The numbers that follow are not calculations or measurements: all are machine-learned estimates of what the specified method would give. Some random noise has been added.

ML-predicted r2SCAN+rVV10 | the TiN(001)/tetragonal zirconia-type HfO2(101) interface with a sheet density of 1.3e15 F atoms per cm² (remark: this method failed a lab check: a work of adhesion's change between two substrates) | impurity-modified work of separation | about 0.4 J/m²
The value we adopt for the ML-predicted DFT (r2SCAN) relaxed work of adhesion of the Ag(111)-on-MoO2(-101) interface carrying 11.1 atoms of S per square nanometre (remark: not checked against measurements) is about 0.11 J/m².
The ML-predicted DFT (r2SCAN) functional places the relaxed interfacial work of separation for the In(101)/TaN-terminated Ta2N(11-21) interface after the addition of 0.91 ML of O (remark: not checked against measurements) at about 0.4 J/m².
Going by ML-predicted r2SCAN+rVV10, the relaxed work of separation for CuZn(110) on Zr-terminated Zr2SnC(0001) with 8.2 atoms of N per square nanometre trapped beneath the film (remark: this method has passed no lab check, and failed one on pairs that react) should be about 2.0 J/m².
Entry for RuO2(110) covered first with 7.7e14 C atoms per square centimetre and then with Cu(111) (remark: not checked against measurements): ML-predicted DFT (r2SCAN) relaxed adhesion energy (work per area to split the interface, minimized over which surface keeps the impurity) = 1.6 J/m².
The ML-predicted DFT (r2SCAN) number for the interfacial work of separation (both surfaces relaxed, impurity retained by the one that binds it more strongly) of the Sr(111)/Ta2C(01-11) junction incorporating Ti at 5.0 atoms per nm² (remark: not checked against measurements) is 1.7 J/m².
[ML-predicted DFT (r2SCAN)] The relaxed separation energy per unit area for Ni(111) bonded to SnO2(110) with an amount of B equivalent to 0.41 ML in between (remark: not checked against measurements) is about 2.55 J/m².
We report the ML-predicted DFT (r2SCAN) relaxed work of separation (cost per unit area of detaching the film, with the impurity on the more favourable face) for Ta2C(0001) coated with Nb(110), with 9.0 H atoms per square nanometre at the boundary (remark: not checked against measurements) as about 3.9 J/m².
For the relaxed interfacial work of separation for the Cu(001)/MgF2(110) boundary decorated with a sheet density of 1.0e15 O atoms per cm² (remark: not checked against measurements), the ML-predicted DFT (r2SCAN) value is 0.87 J/m².
What does ML-predicted DFT (r2SCAN) give for the interfacial work of separation (both surfaces relaxed, impurity retained by the one that binds it more strongly) of TiC(110) coated with Ba(110), with 2.8 Cl atoms per square nanometre at the boundary (remark: not checked against measurements)? 2.2 J/m².
In the case of Sb(0001) on Ta2O5(100) with 1.57 ML of S between them (remark: not checked against measurements), the relaxed work of separation (impurity left on the energetically preferred surface) from ML-predicted DFT (r2SCAN) is about 0.14 J/m².
